At the ML-r2SCAN with hybrid band edges level, the a-TaO₁.₈₂N₀.₄₅/GaN heterojunction (remark: a learned potential made the glass; this method failed a lab check) shows an electron barrier from GaN into Ta₁O₁.₈₂N₀.₄₅ of 0.81 eV.
At the ML-r2SCAN with hybrid band edges level, the a-Si₀.₈Hf₀.₂O₂/InGaSb₂ heterojunction (remark: a learned potential made the glass; this method failed a lab check) shows an electron barrier from InGaSb₂ into Si₀.₈Hf₀.₂O₂ of 4.34 eV.
According to ML-r2SCAN with hybrid band edges, the a-Hf₀.₉La₀.₁O₁.₄₂N₀.₃₅/SiGe₃ heterojunction (remark: a learned potential made the glass; this method failed a lab check) has an electron barrier from SiGe₃ into Hf₀.₉La₀.₁O₁.₄₂N₀.₃₅ of 1.94 eV.
At the ML-r2SCAN with hybrid band edges level, the a-YO₀.₉₁N₀.₃₉/1L-MoS₂ heterojunction (remark: a learned potential made the glass; this method failed a lab check) shows an electron barrier from MoS₂ into Y₁O₀.₉₁N₀.₃₉ of 2.49 eV.
At the ML-r2SCAN with hybrid band edges level, the a-Sn₀.₆Hf₀.₄O₂/1L-MoTe₂ heterojunction (remark: a learned potential made the glass; this method failed a lab check) shows an electron barrier from MoTe₂ into Sn₀.₆Hf₀.₄O₂ of -0.54 eV.
According to ML-r2SCAN with hybrid band edges, amorphous Ti0.8Nd0.2O1.9 on monolayer MoSe2 (remark: a learned potential made the glass; this method failed a lab check; 4f levels left out) has an electron barrier from MoSe₂ into Ti₀.₈Nd₀.₂O₁.₉ of 0.65 eV.
According to ML-r2SCAN with hybrid band edges, amorphous P2Hf2O9 on 4H-SiC (remark: a learned potential made the glass; this method failed a lab check) has an electron barrier from 4H-SiC into P₂Hf₂O₉ of 2.56 eV.
At the ML-r2SCAN with hybrid band edges level, amorphous Al0.7Sc0.3O1.29N0.14 on 4H-SiC (remark: a learned potential made the glass; this method failed a lab check) shows an electron barrier from 4H-SiC into Al₀.₇Sc₀.₃O₁.₂₉N₀.₁₄ of 0.99 eV.
According to ML-r2SCAN with hybrid band edges, the a-Dy₀.₆Ga₀.₄O₁.₅/1L-MoS₂ heterojunction (remark: a learned potential made the glass; this method failed a lab check; 4f levels left out) has an electron barrier from MoS₂ into Dy₀.₆Ga₀.₄O₁.₅ of 2.48 eV.
At the ML-r2SCAN with hybrid band edges level, the a-LaYO₃/Ge heterojunction (remark: a learned potential made the glass; this method failed a lab check) shows an electron barrier from Ge into LaYO₃ of 2.65 eV.
According to ML-r2SCAN with hybrid band edges, amorphous Sr0.6Hf0.4O1.02N0.25 on GaN (remark: a learned potential made the glass; this method failed a lab check) has an electron barrier from GaN into Sr₀.₆Hf₀.₄O₁.₀₂N₀.₂₅ of 1.34 eV.
According to ML-r2SCAN with hybrid band edges, amorphous La0.8Nb0.2O1.7 on Ge (remark: a learned potential made the glass; this method failed a lab check) has an electron barrier from Ge into La₀.₈Nb₀.₂O₁.₇ of 2.62 eV.
At the ML-r2SCAN with hybrid band edges level, amorphous Mg1O0.73N0.18 on GaAs (remark: a learned potential made the glass; this method failed a lab check) shows an electron barrier from GaAs into Mg₁O₀.₇₃N₀.₁₈ of 0.77 eV.
According to ML-r2SCAN with hybrid band edges, the a-Nb₀.₉In₀.₁O₂.₄/1L-MoTe₂ heterojunction (remark: a learned potential made the glass; this method failed a lab check) has an electron barrier from MoTe₂ into Nb₀.₉In₀.₁O₂.₄ of -0.20 eV.
According to ML-r2SCAN with hybrid band edges, the a-Sm₀.₈Hf₀.₂O₁.₆/SiGe heterojunction (remark: a learned potential made the glass; this method failed a lab check; 4f levels left out) has an electron barrier from SiGe into Sm₀.₈Hf₀.₂O₁.₆ of 1.99 eV.
According to ML-r2SCAN with hybrid band edges, the a-La₀.₆Zr₀.₄O₁.₇/GaN heterojunction (remark: a learned potential made the glass; this method failed a lab check) has an electron barrier from GaN into La₀.₆Zr₀.₄O₁.₇ of 1.72 eV.
According to ML-r2SCAN with hybrid band edges, the a-Sc₀.₈Zn₀.₂O₁.₄/Si heterojunction (remark: a learned potential made the glass; this method failed a lab check) has an electron barrier from Si into Sc₀.₈Zn₀.₂O₁.₄ of 1.40 eV.
According to ML-r2SCAN with hybrid band edges, amorphous Nd0.6Hf0.4O1.7 on GaN (remark: a learned potential made the glass; this method failed a lab check; 4f levels left out) has an electron barrier from GaN into Nd₀.₆Hf₀.₄O₁.₇ of 1.67 eV.
According to ML-r2SCAN with hybrid band edges, the a-Al₀.₉P₀.₁O₁.₆/1L-WS₂ heterojunction (remark: a learned potential made the glass; this method failed a lab check) has an electron barrier from WS₂ into Al₀.₉P₀.₁O₁.₆ of 1.92 eV.
According to ML-r2SCAN with hybrid band edges, the a-LaBO₃/AlGaAs₂ heterojunction (remark: a learned potential made the glass; this method failed a lab check) has an electron barrier from AlGaAs₂ into LaBO₃ of 1.93 eV.
At the ML-r2SCAN with hybrid band edges level, the a-Hf₀.₉Lu₀.₁O₁.₉₅/1L-WSe₂ heterojunction (remark: a learned potential made the glass; this method failed a lab check) shows an electron barrier from WSe₂ into Hf₀.₉Lu₀.₁O₁.₉₅ of 1.63 eV.
At the ML-r2SCAN with hybrid band edges level, amorphous La0.6Y0.4O1.5 on GaN (remark: a learned potential made the glass; this method failed a lab check) shows an electron barrier from GaN into La₀.₆Y₀.₄O₁.₅ of 1.61 eV.
According to ML-r2SCAN with hybrid band edges, the a-ZrO₁.₄₅N₀.₃₆/Si heterojunction (remark: a learned potential made the glass; this method failed a lab check) has an electron barrier from Si into Zr₁O₁.₄₅N₀.₃₆ of 0.76 eV.
According to ML-r2SCAN with hybrid band edges, the a-Zr₀.₉Ca₀.₁O₁.₉/3C-SiC heterojunction (remark: a learned potential made the glass; this method failed a lab check) has an electron barrier from 3C-SiC into Zr₀.₉Ca₀.₁O₁.₉ of 2.13 eV.
At the ML-r2SCAN with hybrid band edges level, the a-Hf₀.₇Ti₀.₃O₂/1L-WSe₂ heterojunction (remark: a learned potential made the glass; this method failed a lab check) shows an electron barrier from WSe₂ into Hf₀.₇Ti₀.₃O₂ of 0.72 eV.
At the ML-r2SCAN with hybrid band edges level, the a-B₀.₉Al₀.₁O₁.₅/4H-SiC heterojunction (remark: a learned potential made the glass; this method failed a lab check) shows an electron barrier from 4H-SiC into B₀.₉Al₀.₁O₁.₅ of 3.34 eV.
At the ML-r2SCAN with hybrid band edges level, the a-Nb₀.₆Ga₀.₄O₂.₁/InAs heterojunction (remark: a learned potential made the glass; this method failed a lab check) shows an electron barrier from InAs into Nb₀.₆Ga₀.₄O₂.₁ of 2.35 eV.
At the ML-r2SCAN with hybrid band edges level, the a-ZnO/4H-SiC heterojunction (remark: a learned potential made the glass; this method failed a lab check) shows an electron barrier from 4H-SiC into ZnO of -1.85 eV.
At the ML-r2SCAN with hybrid band edges level, amorphous Al0.7Zn0.3O1.35 on SiGe (remark: a learned potential made the glass; this method failed a lab check) shows an electron barrier from SiGe into Al₀.₇Zn₀.₃O₁.₃₅ of 1.23 eV.
At the ML-r2SCAN with hybrid band edges level, the a-B₀.₅Tc₀.₅O₁.₀₇N₀.₄₆/1L-MoS₂ heterojunction (remark: a learned potential made the glass; this method failed a lab check) shows an electron barrier from MoS₂ into B₀.₅Tc₀.₅O₁.₀₇N₀.₄₆ of 0.90 eV.
At the ML-r2SCAN with hybrid band edges level, amorphous Hf0.9Tm0.1O1.95 on 4H-SiC (remark: a learned potential made the glass; this method failed a lab check; 4f levels left out) shows an electron barrier from 4H-SiC into Hf₀.₉Tm₀.₁O₁.₉₅ of 0.83 eV.
According to ML-r2SCAN with hybrid band edges, the a-Sr₀.₈Zr₀.₂O₁.₂/InAs heterojunction (remark: a learned potential made the glass; this method failed a lab check) has an electron barrier from InAs into Sr₀.₈Zr₀.₂O₁.₂ of 2.81 eV.